Properties predicted by machine learning (not calculations).

We ran an ML model of a dielectric-dependent hybrid + spin-orbit coupling on SrSnO3/Y0.5Bi0.5GaO3 on SrTiO3(001) (remark: this method failed a lab check) and found that its ΔEv (SrSnO3 relative to Y0.5Bi0.5GaO3) is -1.7 eV.

We ran ML-r2SCAN with HSE06 band edges on a Li substitutional on Ca in tetragonal garnet calcium metagermanate (remark: further charges may be stable) and found that its (0/−) acceptor level above the valence band is 1.5 eV.